A fitted model's guesses for materials that may not exist

Compound & Space group & System & Method & Remark & Result \\
\hline
Sc3TiAl4 & P4/mmm & - & ML-r²SCAN & - & bulk modulus 88 GPa \\
(Bi,Ti)O$_x$-inserted amorphous SiO$_2$/HfO$_2$ at a cation dose of 3.6×10¹⁴ cm⁻² (50% Bi, 50% Ti) & - & - & ML-r²SCAN & a learned potential made the glass; this method failed a lab check; the HfO2 is largely crystalline & threshold shift -0.402 V \\
VN(100) covered by Bi$_2$Se$_3$(0001) & - & - & ML-r2SCAN+rVV10 & this method failed a lab check & work of separation 0.59 J/m² \\
non-crystalline La$_{0.67}$Al$_{0.21}$Si$_{0.12}$O$_{1.56}$ & - & - & ML-r2SCAN+rVV10 & a learned potential made the glass & density 5.42 g/cm³ \\
CaY$_2$S$_4$ (calcium yttrium sulfide) & Pnma & point defect Cr$_{Y}$ & ML-r2SCAN with HSE06 band edges & further charges may be stable & transition level above valence band (0/-1) 1.73 eV \\
CaAl$_2$C$_2$O$_7$(OH)$_2$·H$_2$O & Pnma & - & ML-r²SCAN & - & hole mass 6.1 m_e \\
LaFIr$_4$ & F-43m & - & ML-r²SCAN & - & energy of formation -0.77 eV per atom \\
a-Y$_{0.9}$Si$_{0.1}$O$_{1.55}$/ML MoTe$_2$ insulator-semiconductor interface & - & - & ML-r2SCAN with hybrid band edges & a learned potential made the glass; this method failed a lab check & electron barrier 2.89 eV \\